However they are worded, all statements below give machine-learned estimates of the named method's results, not calculations or measurements. Some random noise has been added.

For the defect-defect binding energy for Li at an interstitial site next to a single vanadium interstitial in germanium (remark: all defects neutral), the ML-predicted HSE06 value is 0.8 eV.
With ML-predicted HSE06, the defect-pair binding energy (all species neutral, positive for attraction) for the nearest-neighbour pair of a substitutional Pd atom and S at an interstitial site in Si is about 1.64 eV.
With the ML-predicted HSE06 functional, the defect binding energy (pair and separate parts all uncharged, positive means bound) for substitutional Re on the Si site paired with a substitutional Cr atom at nearest-neighbour distance in silicon works out to 1.66 eV.
Modelling SiGe with Pd occupying one Si site sitting right next to Cu at an interstitial site with ML-predicted HSE06, one finds that the neutral complex binding energy is 1.9 eV.
For reference, the ML-predicted HSE06 pair stabilization energy (energy saved by combining two neutral defects into a neutral complex) for a complex of one Y atom in place of a host Ge atom and Mn occupying one Ge site at nearest-neighbour separation in Ge (Fd-3m) is 1.39 eV.
The ML-predicted HSE06 value of the association energy (energy released on pairing, with all species neutral) for Fe at an interstitial site next to a single B atom replacing Ge in SiGe, ordered as zinc blende (the real alloy is random) is about 1.58 eV.
Density functional theory with ML-predicted HSE06 puts the overall cluster binding energy (all species neutral, positive when more stable than the fully separated parts) for a monovacancy with one Mg and one Zn substituted in its first shell in Si (Fd-3m) at about 3.8 eV.
With exchange and correlation described by ML-predicted HSE06, the pair binding energy (neutral charge states, negative if unbound) for Cr substituting for Si adjacent to an extra Ru atom between lattice sites in Si (Fd-3m) is 2.3 eV.
